Machine-learning estimates, not calculations

formula; functional; remark; W_sep [J m-2]
hexagonal Li3P(0001) deposited on t-HfO2(101); ML-estimated r2SCAN+rVV10; -; 0.8
3C-Ag(111) deposited on trigonal HfS2(0001); ML-estimated r2SCAN+rVV10; this method failed a lab check: work of separation; 0.66
Imma BaAg2(112) on Fm-3m TbTe(100); ML-estimated r2SCAN+rVV10; -; 0.97
tetragonal TiAl(110) deposited on cubic LaTe(100); ML-estimated r2SCAN+rVV10; -; 1.33
Pnma PtGe(001) on I4/mmm WSi2(001); ML-estimated r2SCAN+rVV10; -; 2.61
α-CaF2(111) deposited on monoclinic Gd3BiO3(001); ML-estimated r2SCAN+rVV10; -; 0.84
orthorhombic CoGe2(111) deposited on cubic Cu3Au(100); ML-estimated r2SCAN+rVV10; -; 2.69
B1 ErAs(100) deposited on monoclinic As2Te3(100); ML-estimated r2SCAN+rVV10; this method failed a lab check: work of separation; 0.45
tetragonal HfH2(101) deposited on cubic LuS(100); ML-estimated r2SCAN+rVV10; -; 1.24
tetragonal CuAu(101) deposited on D0a Cu3Al(100); ML-estimated r2SCAN+rVV10; -; 3.01
Cr(110) on ZrN(001) (rock salt structure); ML-estimated r2SCAN+rVV10; this method has passed no lab check, and failed one on pairs that react; 2.63
fcc Cu(100) deposited on monoclinic MoTe2(001); ML-estimated r2SCAN+rVV10; -; 1.25
anti-ThCr2Si2-type Gd2BiO2(101) deposited on chalcopyrite AgGaTe2(101); ML-estimated r2SCAN+rVV10; this method failed a lab check: work of separation; 0.83
orthorhombic Gd3NbO7(111) deposited on rhombohedral CaCN2(11-20); ML-estimated r2SCAN+rVV10; -; 1.72
orthorhombic MoP2(111) deposited on hexagonal MgTe(10-10); ML-estimated r2SCAN+rVV10; this method failed a lab check: work of separation; 0.78
cubic AuZn(100) deposited on face-centered cubic Pt(111); ML-estimated r2SCAN+rVV10; -; 3.89
tetragonal Zr2Si(101) deposited on trigonal BaMg2P2(10-11); ML-estimated r2SCAN+rVV10; this method failed a lab check: work of separation; 1.46
Fm-3m Ar(100) on Pca21 ZrO2(100); ML-estimated r2SCAN+rVV10; -; 0.21
P63/mmc Sr(0001) on Pm-3m TaIr3(111); ML-estimated r2SCAN+rVV10; -; 2.63
P6/mmm NbAu2(10-10) on P63/mmc BaAgSb(10-10); ML-estimated r2SCAN+rVV10; this method failed a lab check: work of separation; 1.52
Pnma Nb2C(201) on P63/mmc NbSe2(0001); ML-estimated r2SCAN+rVV10; -; 2.12
CrB-type TaB(111) deposited on tetragonal Ca4Sb2O(001); ML-estimated r2SCAN+rVV10; this method failed a lab check: work of separation; 1.63
C2/m TaSb2(20-1) on P63/mmc MoTe2(0001); ML-estimated r2SCAN+rVV10; this method failed a lab check: work of separation; 0.37
orthorhombic Ru5Si3(110) deposited on trigonal Co2AlSi2(01-11); ML-estimated r2SCAN+rVV10; -; 4.49
I4/mmm OsAl2(001) on R3m GeTe(11-20); ML-estimated r2SCAN+rVV10; -; 1.4
hexagonal Ti2AlC(0001) deposited on L12 VRh3(111); ML-estimated r2SCAN+rVV10; -; 5.34
P21/m ZrSe3(001) on Fd-3m La2Hf2O7(110); ML-estimated r2SCAN+rVV10; -; 0.36
B1 TbTe(100) deposited on cubic AgCl(100); ML-estimated r2SCAN+rVV10; this method failed a lab check: work of separation; 1.12
marcasite-type NiSb2(010) deposited on cubic ScS(100); ML-estimated r2SCAN+rVV10; -; 1.02
monoclinic Nb2Se(100) deposited on monoclinic Nb2O5(001); ML-estimated r2SCAN+rVV10; this method failed a lab check: work of separation; 1.32
orthorhombic CuSe2(010) deposited on body-centered cubic Ta(100); ML-estimated r2SCAN+rVV10; -; 4.12
orthorhombic Pd3Te2(110) deposited on trigonal CaZn2P2(0001); ML-estimated r2SCAN+rVV10; this method failed a lab check: work of separation; 1.24